Machine-learning estimates, not calculations

With estimated r²SCAN+rVV10, we obtain for orthorhombic Ir2Si(100) on top of hexagonal Hf3Al3C5(0001) a work of separation W_sep of 4.5 J/m2.
Calculations on trigonal Ti2O(01-11) on top of orthorhombic InGaN2(100) [wurtzite (11-20)] with estimated r²SCAN+rVV10 (remark: this method failed a lab check: work of separation) yield a work of separation W_sep of 3.4 J/m2.
With estimated r²SCAN+rVV10, we obtain for tetragonal W2B(001) on top of orthorhombic IrGe(011) a work of separation W_sep of 4.2 J/m2.
Calculations on orthorhombic Y3Ge4(001) on top of orthorhombic ZrGe2(010) with estimated r²SCAN+rVV10 yield a work of separation W_sep of 2.1 J/m2.
With estimated r²SCAN+rVV10, we obtain for Cu3Au(111) on an Al-ended V2AlC(0001) substrate (remark: this method has passed no lab check, and failed one on pairs that react) a work of separation W_sep of 3.2 J/m2.
Calculations on cubic PrN(100) on top of tetragonal SnO2(100) with estimated r²SCAN+rVV10 yield a work of separation W_sep of 1.2 J/m2.
With estimated r²SCAN+rVV10, we obtain for tetragonal FeNi(001) on top of trirutile MgSb2O6(001) (remark: this method failed a lab check: work of separation) a work of separation W_sep of 3.9 J/m2.
Calculations on α-Ti3AlC2(0001) on top of hexagonal SrAgP(0001) with estimated r²SCAN+rVV10 (remark: this method failed a lab check: work of separation) yield a work of separation W_sep of 2.8 J/m2.